Estimates, from a fitted model

Table. ML-estimated static dielectric constant.
TbTaSiO6: 20
CaNb2O8Zr (P2/c): 24
Cd4Te6Br6O13: 14
Yb3Ga7Te6S9: 12
Zr0.7Y0.3O1.943: 23
SrTm2Se4 (Pnma): 13
Sr2Ge2NiO7 (P-421m): 9
MnTaSmO6 (Pnma): 27
Ca2Cs8Li3Sb5O16: 10
bromine pentoxide: 8
YbGeNbO6: 19
CsH3C4O4Cl4: 4.1
Sr3Zr2O7: 33
gallium vanadate: 11
BaBiO(AsO4): 15
Ag2InScTe4: 13
Zn2Sn2BP5: 13
NaDy(WO4)2: 12
BiNi2Nb0.8V0.2O6: 22
VBrO2 (Pm-3m): 14
DyFeTe3 (Pnma): 23
Si0.025Ti0.225Zr0.25Hf0.25Sn0.25O2: 26
MgSe2: 11
PbSn0.14Ti0.86O3 (P4mm): 180
K4Si3Ge4Bi2Se19: 15
Ba4MgNb2In4O16: 25
Li0.05Ti0.02Zn0.6138Co0.3162O: 13
KLi7Si2O8: 7.1
Ba1.17Sr0.75Nd0.04Ce0.04MgSi2O7 (P-421m): 9
CaSr4Nb4O15: 47
LiAgMoO4: 8
CsEuMoO4: 12